# ML estimates for materials that may not exist

ML-r2SCAN+rVV10 run on Pb(111) on MoC(10−11) (tungsten carbide structure) (remark: this method failed a lab check) finished: ideal work of separation = 1.82 J/m²
ML-PBEsol run on Ti11B3Pt2W4N6 [P63/mmc] finished: E_form = -1.24 eV per atom
ML-HSE06 run on K2Sr8Te9 [R-3m] finished: estimated band gap = 2.45 eV
ML-r2SCAN on a learned potential's paths run on B₂Ca₆O [Fm3̄m], migration of the oxygen interstitial, path: the easiest finished: activation energy for migration = 1.31 eV
ML-r²SCAN run on CaCdIn₄S₄Se₄ [F4̄3m] finished: ε_elec from r2SCAN = 6.73
ML-r²SCAN run on Ba₅(PO₄)₃Cl (barium chlorophosphate) [P2₁], (101) surface plane finished: valence band maximum below the vacuum level = 5.12 eV
ML-G0W0 with spin-orbit coupling run on F₄GeMg [Pmc2₁] finished: estimated band gap = 7.66 eV
ML-r2SCAN+rVV10 run on amorphous Nb66La34 oxide (remark: a learned potential made the glass) finished: Young's modulus = 73 GPa
ML-r2SCAN with HSE06's shift run on amorphous As40Te32Se28 (remark: a learned potential made the glass; this method failed a lab check) finished: estimated optical band gap (Tauc) = 0.96 eV
ML-r2SCAN+rVV10 run on TiN(100) (Fm3̄m) on Ge(100) (Fd3̄m), coincidence cell 3 (remark: this method failed a lab check) finished: ideal work of separation = 1.17 J/m²
ML-r2SCAN+rVV10 run on bilayer of MgTl₂Se₄ (remark: this method failed a lab check) finished: W_sep = 0.275 J/m²
ML-HSE06 + SOC run on Zn0.6875Cd0.3125S0.3125Se0.6875/In0.25Al0.125Ga0.625As0.5P0.5 on Cd0.3125Mg0.6875S(110) (remark: this method failed a lab check) finished: conduction band step from Zn₀.₆₈₇₅Cd₀.₃₁₂₅S₀.₃₁₂₅Se₀.₆₈₇₅ to In₀.₂₅Al₀.₁₂₅Ga₀.₆₂₅As₀.₅P₀.₅ = 0.25 eV
ML-r²SCAN run on MoO₆RhY [P3̄1c] finished: bulk modulus K = 165 GPa
ML-r²SCAN run on ScSiY [P6̄2m], (303̄2) surface plane finished: surface energy per unit area = 1.34 J/m²
ML-r2SCAN+rVV10 run on Al₂S₁₂Si₄Sr [P4/mcc], (110) surface plane finished: surface energy per unit area = 0.40 J/m²
ML-r2SCAN+rVV10 run on As₂K₄Zn [R3̄m], for T = 300 K finished: lattice thermal conductivity κ_pure of isotopically pure material = 1.36 W/(m·K)
ML-r2SCAN+rVV10 run on amorphous Co84Hf16 oxide (remark: a learned potential made the glass) finished: material density = 6.65 g/cc
ML-r²SCAN run on LaNbO4 [I41/a], (112) surface, from the bulk band edges finished: valence band maximum below the vacuum level = 7.37 eV
ML-HSE06 run on S₃Se₅VW₃ [R3m] finished: estimated band gap = 0.11 eV
ML-r²SCAN run on AgF₅Mg₂ [Cmcm], (010) surface plane, from the bulk band edges finished: valence band maximum below the vacuum level = 6.61 eV
ML-r²SCAN run on P₂PdSr [Cmcm], (110) surface plane finished: work function φ = 2.66 eV
ML-r²SCAN run on Ga₃LaRuSn [P2₁/c] finished: electron-phonon resistivity at 300 K = 67 μΩ·cm
ML-r²SCAN run on a-Si₀.₇₉Ta₀.₂₁O₁.₈N₀.₂ (remark: a learned potential made the glass) finished: energy of formation per atom = -2.68 eV per atom
ML-DD-RSH-CAM run on AlGa₂InO₆ [R3], oxygen monovacancy (VO) (remark: further charges may be stable) finished: (0/+) donor level above the valence band = 4.29 eV
ML-r²SCAN run on Au₄RuY₅ [P4/mmm] finished: bulk modulus K = 97 GPa
ML-HSE06 run on GeMgNa₂Te₄ [Pc] finished: total (electronic + ionic) dielectric constant = 7.8
ML-HSE06 run on Ba2LuSbO6 [Fm-3m] (remark: without LO-TO splitting) finished: highest optical phonon frequency at Γ = 780 cm⁻¹
ML-r2SCAN with HSE06 band edges run on YBS3O12 [C2/c], F on O's site (remark: further charges may be stable) finished: (0/+) donor level above the valence band = 3.30 eV
ML-r²SCAN run on a-Y₂O₃-SiO₂-Al₂O₃ (23 mol% SiO₂ and 9.7 mol% Al₂O₃, balance Y₂O₃) (remark: a learned potential made the glass) finished: static dielectric constant ε0 = 15.6
ML-r²SCAN run on Ge₂Ho₂Sr [P4/mbm], (201) surface plane finished: work function φ = 3.25 eV
an ML model of the study of adsorption in HSE06+D4 (starting from r2SCAN's structures) run on FePd₂Rh [P4mm], (106) surface plane finished: HSE06-D4 adsorption energy of CO = -2.18 eV
ML-r2SCAN+rVV10 run on BaNa₂S₄Sn [I4̄2m] finished: electron band mass = 0.51 m_e